Calculated results with some random noise added

Formula, Case, Functional, Trap level E_t − E_v (+/0) [eV]
gallium nitride (GaN), Li(Ga)–Sc(Ga) complex, approximate HSE06, 0.05